{"compound": "monoclinic Li2KBiCl6", "space_group": "#4", "method": "ML-r²SCAN+rVV10", "effective mass of a hole (m*h) [m0]": 4.9}
{"compound": "tetragonal Ba3PbF8", "space_group": "#139", "method": "ML-r2SCAN meta-GGA", "effective mass of a hole (m*h) [m0]": 5.2}
{"compound": "monoclinic Na2(OH)I", "space_group": "#11", "method": "ML-r2SCAN meta-GGA", "effective mass of a hole (m*h) [m0]": 2.03}
{"compound": "tetragonal NaCoHgF6", "space_group": "#111", "method": "ML-r2SCAN meta-GGA", "effective mass of a hole (m*h) [m0]": 7.1}
{"compound": "monoclinic C16H16I2O14Zn2", "space_group": "#5", "method": "ML-r²SCAN+rVV10", "effective mass of a hole (m*h) [m0]": 7.7}
{"compound": "Sr2GaWO6", "space_group": "P-1", "method": "ML-r²SCAN+U", "effective mass of a hole (m*h) [m0]": 5.3}
{"compound": "Mn(LaO3)(O2)", "space_group": "P1", "method": "ML-r²SCAN+U+rVV10", "effective mass of a hole (m*h) [m0]": 5.3}
{"compound": "monoclinic BaCa2ZnO4", "space_group": "#12", "method": "ML-r2SCAN meta-GGA", "effective mass of a hole (m*h) [m0]": 2.44}
{"compound": "MgRh2O4", "space_group": "Cmmm", "method": "ML-r2SCAN meta-GGA", "effective mass of a hole (m*h) [m0]": 2.25}
{"compound": "orthorhombic Zn2InAsSe2", "space_group": "#44", "method": "ML-r²SCAN+rVV10", "effective mass of a hole (m*h) [m0]": 0.44}
{"compound": "CsHfReN4", "space_group": "P21", "method": "ML-r2SCAN meta-GGA", "effective mass of a hole (m*h) [m0]": 3.5}
{"compound": "monoclinic BaCuSi2P3", "space_group": "#11", "method": "ML-r2SCAN meta-GGA", "effective mass of a hole (m*h) [m0]": 0.60}
{"compound": "rhombohedral BaCuBS3", "space_group": "#166", "method": "ML-r2SCAN meta-GGA", "effective mass of a hole (m*h) [m0]": 1.18}
{"compound": "triclinic NaHSiO3", "space_group": "#2", "method": "ML-r2SCAN meta-GGA", "effective mass of a hole (m*h) [m0]": 10.2}
{"compound": "monoclinic PdPt17S36", "space_group": "#10", "method": "ML-r²SCAN+rVV10", "effective mass of a hole (m*h) [m0]": 1.36}
{"compound": "triclinic Rb5Co2O4", "space_group": "#2", "method": "ML-r2SCAN meta-GGA", "effective mass of a hole (m*h) [m0]": 27.9}
{"compound": "monoclinic Rb2NdYMo2O10", "space_group": "#15", "method": "ML-r2SCAN meta-GGA", "effective mass of a hole (m*h) [m0]": 5.3}
{"compound": "tetragonal HgSn9Se18", "space_group": "#99", "method": "ML-r²SCAN+rVV10", "effective mass of a hole (m*h) [m0]": 1.45}
{"compound": "monoclinic Lu2RuO5", "space_group": "#12", "method": "ML-r2SCAN meta-GGA", "effective mass of a hole (m*h) [m0]": 5.0}
{"compound": "hexagonal yttrium fluoride", "space_group": "#178", "method": "ML-r²SCAN+rVV10", "effective mass of a hole (m*h) [m0]": 5.3}
{"compound": "triclinic N12H32O2Si4", "space_group": "#2", "method": "ML-r²SCAN+rVV10", "effective mass of a hole (m*h) [m0]": 10.1}
{"compound": "orthorhombic SbMnPbO4", "space_group": "#63", "method": "ML-r²SCAN+U", "effective mass of a hole (m*h) [m0]": 1.59}
{"compound": "orthorhombic Cs3K2TlF6", "space_group": "#69", "method": "ML-HSE06 with spin-orbit coupling where it matters, averaged at 300 K, over all directions", "direction-averaged hole mass from HSE06 [m0]": 1.86}
{"compound": "orthorhombic Mn3ZnCo6O15", "space_group": "#30", "method": "ML-r²SCAN+U", "effective mass of a hole (m*h) [m0]": 7.0}